Machine-learning estimates, not calculations

Calculations on a Te–La defect pair (Te_O–La_Cu) in cuprite (cuprous oxide) with ML-predicted DFT-HSE06 yield an E_bind (n-type limit, EF = Ec, positive if bound) of 0.36 eV. With surrogate DFT-HSE06, we obtain for a N–F defect pair (N_Si–F_C) in 4H-silicon carbide an E_bind ((F_C-N_Si)²⁺ formed from F_C¹⁺ + N_Si¹⁺, positive if bound) of 2.33 eV. With ML-estimated DFT-HSE06, we obtain for a Li–Cl defect pair (Liᵢ–Cl_Si) in silicon (Si) (remark: shallow levels aren't counted) a donor level (1+/0) below Ec of 0.31 eV. Calculations on a S–Ca defect pair (S_O–Ca_In) in cubic indium oxide with ML-predicted DFT-HSE06 yield an E_bind (neutral defects, positive if bound) of 1.19 eV.